formula, space group, theory, remark, result
MnAsO2Br, P2_1/m, ML-r²SCAN, -, effective mass of electrons 1.71 m0
BaAg2SiTeS3, P1, ML-r²SCAN, -, high-frequency dielectric constant 6.26
a-Ga0.42Sn0.35Mg0.23Ox, -, ML-r2SCAN+rVV10, a learned potential made the glass, modulus of elasticity 127 GPa
Ti4Ta2C5(10-1) slab, C2/m, ML-r²SCAN, -, specific surface energy 2.12 J m-2
BiOI monolayer in contact with Cd(0001), -, ML-r2SCAN+rVV10, -, unrelaxed work of separation W_sep 0.34 J m-2
amorphous silicon yttrium titanium oxynitride (Si0.5Y0.46Ti0.04O1.159N0.407), -, ML-r²SCAN, a learned potential made the glass, ΔE_form -2.83 eV atom⁻¹
In0.8125Ga0.1875As0.1875P0.6875Sb0.125–GaAs0.125P0.875 heterointerface grown on GaP(001), -, ML-HSE06 + SOC, this method failed a lab check, valence band offset ΔEv (positive if lower in GaAs0.125P0.875) 0.79 eV
Zr10Sn3O26(010) slab, P2/c, ML-r²SCAN, -, ionisation energy 7.22 eV
InGeO3, R-3, ML-r2SCAN+rVV10, -, estimated energy band gap 1.88 eV
CaFeCrO4F3, Cc, ML-HSE, -, estimated energy band gap 3.38 eV
KYNiF6, P4_2nm, ML-r2SCAN+U, -, bulk elastic modulus 59 GPa
interface between BaGe and 4H-SiC(0001), -, ML-r²SCAN, -, interfacial energy 1.91 J m-2